Surrogate-model predictions for known or invented materials (not first-principles results).

According to ML-r²SCAN+rVV10, the dilute limit of Ba doping in monoclinic Sn (C2/m, no. 12) has a solution enthalpy referenced to the pure solute element of -0.98 eV.

At the ML-DFT-r2SCAN level, the dilute limit of Mn doping in bcc Cr shows a solution enthalpy referenced to the pure solute element of 0.26 eV.

At the ML-DFT-r2SCAN level, the dilute limit of Ni doping in fcc Pd shows a solution enthalpy referenced to the pure solute element of 0.03 eV.

According to ML-DFT-r2SCAN, the dilute limit of P doping in hcp Mo has a solution enthalpy referenced to the pure solute element of -0.27 eV.

At the ML-DFT-r2SCAN level, the dilute limit of Cu doping in body-centered cubic W shows a solution enthalpy referenced to the pure solute element of 1.63 eV.

At the ML-DFT-r2SCAN level, the dilute limit of Cu doping in hexagonal Sc (P6/mmm, no. 191) shows a solution enthalpy referenced to the pure solute element of 0.14 eV.

According to ML-DFT-r2SCAN, a dilute Cu solute in Nb (Im-3m) has a solution enthalpy referenced to the pure solute element of 0.46 eV.